Neural-network predictions for possibly hypothetical materials (not calculations).

amorphous SiO2/HfO2 with a mixed-oxide dipole layer (50% W, 50% Ti)
functional: ML-r²SCAN
remark: a learned potential made the glass; this method failed a lab check; the HfO2 is largely crystalline
Vth change: -0.177 V

Bi3Ga5O12 (Ia-3d), neutral gallium vacancy defect (VGa), Ga-rich conditions
functional: ML-r²SCAN
defect formation enthalpy ΔHf: 6.59 eV

Ia-3 In2O3(110) on Fd-3m C(100)
functional: ML-r²SCAN+rVV10 with HSE06 band edges
ΔEv (In2O3 relative to C): -1.74 eV

LaAlO3 (10−14) (rhombohedral perovskite structure) with an Os (0001) overlayer
functional: ML-r²SCAN+rVV10 with HSE06 band edges
n-type Schottky barrier height: 1.89 eV

Cs2S2Se2W(100) (P2_1), from the bulk band edges
functional: ML-r²SCAN+rVV10
VBM depth below vacuum: 4.86 eV

In in contact with ZnTe (001)
functional: ML-r²SCAN
interface energy: 0.06 J/m²

amorphous silicon-phosphorus (75 at.% Si and 25 at.% P)
functional: ML-r²SCAN
remark: a learned potential made the glass; the modulus is about 15% above a fully relaxed glass's
modulus of elasticity: 86 GPa

O3SZn (Pbca)
functional: ML-r²SCAN
orientation-averaged linear expansion coefficient α(300 K): 12.9 ×10⁻⁶ K⁻¹